Task: estimate the ML-r2SCAN+rVV10 result for the (0001) surface plane of PdSiTeO$_{6}$ (P312).
Answer: ionization energy 6.20 eV

Q: What does ML-DFT-r2SCAN give for the (10$\bar{1}$) surface plane of GaRbSe$_{2}$ (C2/c)?
A: The ionization energy is 4.95 eV.

Task: estimate the ML-r2SCAN+U+rVV10 result for the (11$\bar{1}$) surface plane of Cu$_{2}$Mo$_{4}$O$_{7}$ (P1).
Answer: ionization energy 4.69 eV

Task: estimate the ML-DFT-r2SCAN result for the (100) surface plane of Al$_{4}$Mg$_{3}$Ra$_{6}$B$_{2}$O$_{18}$ (P$\bar{4}$).
Answer: ionization energy 4.06 eV

Task: estimate the ML-DFT-r2SCAN result for the (001) surface of Sn3GeO5 (P21).
Answer: ionization energy 5.06 eV

Task: estimate the ML-DFT-r2SCAN result for the (211) surface of KTaO3 (Pm-3m).
Answer: ionization energy 6.50 eV

Q: What does ML-r2SCAN+rVV10 give for the (10$\bar{1}$) surface plane of Pd$_{3}$RbCsSe$_{2}$S$_{2}$ (P2$_{1}$/c)?
A: The ionization energy is 3.86 eV.

Task: estimate the ML-r2SCAN+D4 result for the (100) surface plane of arsenious sulfide (As$_{2}$S$_{3}$) (C2/m).
Answer: ionization energy 5.67 eV

Task: estimate the ML-r2SCAN+rVV10 result for the (001) surface plane of AmAl$_{2}$Cl$_{8}$ (P2/c).
Answer: ionization energy 4.53 eV

Q: What does ML-DFT-r2SCAN give for the (001) surface plane of ordered Mg$_{0.125}$Hg$_{0.875}$Se (P2$_{1}$/c)?
A: The ionization energy is 5.68 eV.

Q: What does ML-DFT-r2SCAN give for the (102) surface of SrY2MgS5 (I4/mcm)?
A: The ionization energy is 5.43 eV.

Task: estimate the ML-DFT-r2SCAN result for the (111) surface plane of PtMg$_{15}$S$_{16}$ (Im$\bar{3}$m).
Answer: ionization energy 5.02 eV

Q: What does ML-r2SCAN+rVV10 give for the (010) surface plane of In$_{2}$S$_{5}$ (Pnnm)?
A: The ionization energy is 6.17 eV.

Task: estimate the ML-r2SCAN+rVV10 result for the (100) surface of CaZn2Se3 (I4/mmm).
Answer: ionization energy 5.33 eV

Q: What does ML-r2SCAN+rVV10 give for the (100) surface of PbSnCl4 (P21/c)?
A: The ionization energy is 6.77 eV.

Q: What does ML-DFT-r2SCAN give for the (010) surface of Al2GeTe (Pna21)?
A: The ionization energy is 5.02 eV.

Task: estimate the ML-r2SCAN+rVV10 result for the (0001) surface plane of Bi$_{2}$Ba$_{3}$Se$_{2}$S$_{4}$ (R$\bar{3}$m).
Answer: ionization energy 6.41 eV

Q: What does ML-r2SCAN+rVV10 give for the (100) surface plane of Na$_{2}$GeSe$_{3}$ (P$\bar{1}$)?
A: The ionization energy is 5.29 eV.

Q: What does ML-DFT-r2SCAN give for the (21$\bar{3}$1) surface plane of Y$_{3}$TlO$_{6}$ (R$\bar{3}$)?
A: The ionization energy is 5.19 eV.

Task: estimate the ML-DFT-r2SCAN result for the (131) surface plane of SnAl$_{2}$BaO$_{6}$ (C2/m).
Answer: ionization energy 6.16 eV

Task: estimate the ML-r2SCAN+U result for the (010) surface of TlBa2FeO5 (Cmc21).
Answer: ionization energy 4.90 eV

Q: What does ML-r2SCAN+rVV10 give for the (10$\bar{1}$1) surface plane of AgK$_{3}$Rb$_{2}$P$_{2}$ (P6$_{3}$/mmc)?
A: The ionization energy is 1.74 eV.

Task: estimate the ML-DFT-r2SCAN result for the (010) surface plane of SrAlSnVO₇ (Imma, No. 74).
Answer: ionization energy 6.36 eV

Q: What does ML-r2SCAN+rVV10 give for the (110) surface plane of C$_{10}$H$_{8}$MnN$_{14}$ (P$\bar{1}$)?
A: The ionization energy is 5.23 eV.

Task: estimate the ML-DFT-r2SCAN result for the (001) surface plane of Al$_{3}$NaP$_{2}$S$_{2}$ (P$\bar{4}$m2).
Answer: ionization energy 2.95 eV

Q: What does ML-r2SCAN+rVV10 give for the (111) surface plane of Sr$_{4}$Sb$_{2}$Se (Pbam)?
A: The ionization energy is 2.84 eV.

Task: estimate the ML-r2SCAN+rVV10 result for the (100) surface plane of HoRbBr$_{4}$ (C2/c) (remark: 4f levels left out).
Answer: ionization energy 6.64 eV

Q: What does ML-r2SCAN+rVV10 give for the (110) surface of Ge(OH)N (Cmc21)?
A: The ionization energy is 6.71 eV.

Task: estimate the ML-DFT-r2SCAN result for the (110) surface plane of ThAg$_{2}$Cs$_{2}$S$_{4}$ (Pbam).
Answer: ionization energy 3.90 eV

Task: estimate the ML-DFT-r2SCAN result for the (10$\bar{1}$0) surface plane of LaInO$_{3}$ (P6$_{3}$/mmc).
Answer: ionization energy 5.38 eV

Q: What does ML-DFT-r2SCAN give for the (010) surface plane of UY$_{2}$Rb$_{2}$S$_{6}$ (C2/m)?
A: The ionization energy is 3.68 eV.

Q: What does ML-r2SCAN+U give for the (100) surface plane of FeBiBaCO$_{6}$ (Pmc2$_{1}$)?
A: The ionization energy is 5.52 eV.